cubic Ac₂Sn₂O₇ (space group Fd3̄m, cubic) was studied in ML-DFT (r2SCAN), where its shear modulus equals 83 GPa.
Within ML-DFT (r2SCAN), Sr8Li2Nb3V3O24 (space group P-1) is found to have a shear modulus of 51 GPa.
SrPd4Al6 (space group P-6m2) was studied in ML-DFT (r2SCAN), where its shear modulus equals 45.7 GPa.
Within ML-DFT (r2SCAN), orthorhombic Mg₄Ta₄Tl₆S₁₇ (space group Pmn2₁, orthorhombic) is found to have a shear modulus of 9.3 GPa.
rhombohedral MnCo₂ZnAl₄ (space group R3̄m, rhombohedral) was studied in ML-DFT (r2SCAN), where its shear modulus equals 75 GPa.
Within ML-DFT (r2SCAN), monoclinic Zr₅Cu₁₂Si₁₀Pt₈ (space group Pm, monoclinic) is found to have a shear modulus of 69 GPa.
cubic GdRhRu₂ (space group Fm3̄m, cubic) was studied in ML-DFT (r2SCAN), where its shear modulus equals 55 GPa.
Within ML-DFT (PBEsol), BaNb7S10 (space group P3m1) is found to have a shear modulus of 63 GPa.
Within ML-DFT (r2SCAN), tetragonal Y₁₀Tl₆V₆CrRu₅ (space group P4mm, tetragonal) is found to have a shear modulus of 40.0 GPa.
Within ML-DFT (r2SCAN), orthorhombic V₂CoPd₆ (space group Fmmm, orthorhombic) is found to have a shear modulus of 73 GPa.
Cs4Cd3Te7 (space group Cm) was studied in ML-r2SCAN+rVV10, where its shear modulus equals 7.6 GPa.
tetragonal LaTiN₂ (space group P4/nmm, tetragonal) was studied in ML-r2SCAN+rVV10, where its shear modulus equals 70 GPa.